compound	space group	case	functional	result
Mn	I4̄3m	dilute solid solution of ruthenium	ML-r2SCAN	heat of solution ΔH_sol from the pure element -0.70 eV
Mg3Ta12TlPdSe25	Fmmm	(001) surface	ML-r2SCAN	workfunction 4.62 eV